These calculated values have been blurred a little, so none is exact

Crystal; Space group; Case; Method; Remark; Result
monoclinic HfO2; -; In-on-Hf substitution paired with a single Zr atom replacing Hf at nearest-neighbour distance; approximate HSE06; -; binding energy with pair and constituents neutral 0.42 eV
rhombohedral LaAlO3; R-3c; one F atom in place of a host O atom and the Al vacancy on neighbouring sites; approximate HSE06; the host may rearrange around F_O–v_Al(0); binding energy in the neutral charge state 5.15 eV
α-quartz SiO2; -; C_O-Ga_Si pair; approximate HSE06; C_O–Ga_Si can rearrange into a lower defect; energy lowering upon pairing, C_O(-1) + Ga_Si(-1) → C_O–Ga_Si(-2) -0.56 eV